Estimates, from a fitted model

# ML-estimated band-gap energy [eV]
In0.85Ga0.15Sb: 0.24
Gd1.8Ce0.2FeWO6: 0.9
MoSBr4: 1.8
Cl4F5NSW [P-1, No. 2]: 3.1
Si0.4Ni2Ge0.6O4: 4.0
SnSe0.5S0.5: 1.0
Mg0.97Ga1.881Al0.099O4: 5.6
Co1.36Ni1.64V2O8 [Cmce, No. 64]: 2.0
Cu0.99Mn0.01WO4 [P2/c]: 2.3
Ba2Sb0.3As1.7S5: 2.1
BiCuOS0.66Se0.34: 0.9
Ca1.98Sr0.02Sb2S7: 2.0
SbBr [C2/m]: 1.1
Pb0.95Sr0.05Se: 0.30
SrCaGe2O6: 4.9
Sb4Sn0.08Ge0.92Se7: 0.8
Ge5.94Si0.06H6: 2.2
SmNbTe4: 0.37
Cs2Fe2Ni3Br6Cl8: 2.0
La0.8Ce0.2YTe3: 0.71
Al0.3Fe1.7O3: 2.2
ZnTi2(PO5)2: 3.4
Ba2SO: 3.5
Rb2.98K0.02LiMo2O8 [P-3m1, No. 164]: 4.6
LiLaMg2H7: 2.9
BaNaSbS4: 2.6
SrMg2As2 [Pnma]: 1.7
CuCSBr: 2.8
ZrTiMnAs2O10: 2.5
K2.92Li0.08NbS4: 3.1
Ga1.62Cu0.38Se2.85: 1.8
LaNb6.95Ta0.05O19: 3.5